Q: What does ML-r2SCAN give for double perovskite Ca2GaTaO6?
A: The electron band mass is 1.65 mₑ.

Q: What does ML-r²SCAN+rVV10 give for Mg(OH)Br·2H2O (space group P4/nmm)?
A: The electron band mass is 0.42 mₑ.

Task: estimate the ML-r²SCAN+rVV10 result for KHS3 (space group P21).
Answer: electron band mass 1.06 mₑ

Q: What does ML-r²SCAN+rVV10 give for PrZr3F15 (space group R3m)?
A: The electron band mass is 14.7 mₑ.

Q: What does ML-r²SCAN+rVV10 give for CsAlI3Cl3 (space group P2221)?
A: The electron band mass is 3.5 mₑ.

Task: estimate the ML-r²SCAN+rVV10 result for Al8Si4SnGe3Te24 (space group Cm).
Answer: electron band mass 0.67 mₑ

Q: What does ML-r2SCAN give for CuMgF4 (space group I4/mcm)?
A: The electron band mass is 25.2 mₑ.

Task: estimate the ML-r²SCAN+rVV10 result for LaYTiO5 (space group P21/c).
Answer: electron band mass 2.51 mₑ

Task: estimate the ML-r2SCAN result for CaP3 (space group C2/m).
Answer: electron band mass 0.41 mₑ

Task: estimate the ML-r²SCAN+rVV10 result for CdC4N2H4Cl2 (space group Imma).
Answer: electron band mass 3.0 mₑ

Q: What does ML-r2SCAN give for SrCe2NiS5 (space group I4/mcm)?
A: The electron band mass is 6.8 mₑ.

Task: estimate the ML-r²SCAN+U result for KSc3(SeO4)2(OH)6 (space group R-3m).
Answer: electron band mass 3.1 mₑ

Q: What does ML-r²SCAN+rVV10 give for CsRaBr3 (space group Pm-3m)?
A: The electron band mass is 0.36 mₑ.

Q: What does ML-r²SCAN+rVV10 give for Rb3Li4Nb3Tl2S12 (space group P-1)?
A: The electron band mass is 3.6 mₑ.

Q: What does ML-r²SCAN+U give for CaFeSiO4 (space group Pnma)?
A: The electron band mass is 1.14 mₑ.

Q: What does ML-r2SCAN give for KGaPd3O8 (space group Cm)?
A: The electron band mass is 3.2 mₑ.

Q: What does ML-r2SCAN give for Sr2ScLi5S6 (space group C2/m)?
A: The electron band mass is 0.86 mₑ.

Task: estimate the ML-r²SCAN+rVV10 result for LaI2Br (space group Cmcm).
Answer: electron band mass 1.99 mₑ

Task: estimate the ML-r2SCAN result for MgCrIO6 (space group C2/c).
Answer: electron band mass 1.65 mₑ

Q: What does ML-r²SCAN+rVV10 give for Ag2SrHfTe4 (space group P3m1)?
A: The electron band mass is 0.61 mₑ.

Task: estimate the ML-r²SCAN+rVV10 result for Mg2GeSiN4 (space group P-1).
Answer: electron band mass 0.32 mₑ

Task: estimate the ML-r²SCAN, over all directions result for Li3Ca5GeAs5 (space group R-3m).
Answer: electron band mass 0.54 mₑ

Task: estimate the ML-r2SCAN result for ZnGa3Sb4F23 (space group Cm).
Answer: electron band mass 1.53 mₑ

Q: What does ML-r²SCAN+rVV10 give for C2H7N7O3 (space group Fdd2)?
A: The electron band mass is 13.7 mₑ.

Q: What does ML-r²SCAN+rVV10 give for Te15H12BrNO (space group P21)?
A: The electron band mass is 0.94 mₑ.

Q: What does ML-r²SCAN+rVV10 give for C8H20AlN3 (space group C2/c)?
A: The electron band mass is 1.84 mₑ.

Q: What does ML-r²SCAN+U+rVV10 give for In3PuBr6 (space group P21/c)?
A: The electron band mass is 26.9 mₑ.

Task: estimate the ML-r2SCAN result for BaSiPt2O7 (space group P-62m).
Answer: electron band mass 1.95 mₑ

Task: estimate the ML-r²SCAN+rVV10 result for C4H5N9Zn (space group P21/c).
Answer: electron band mass 6.7 mₑ

Q: What does ML-r²SCAN+rVV10 give for Ba3Al3As5 (space group R-3c)?
A: The electron band mass is 1.85 mₑ.

Task: estimate the ML-r2SCAN result for LaYO2Se (space group P21/m).
Answer: electron band mass 0.96 mₑ

Task: estimate the ML-r²SCAN+rVV10 result for RbH4C3NCl2F4 (space group P-1).
Answer: electron band mass 2.72 mₑ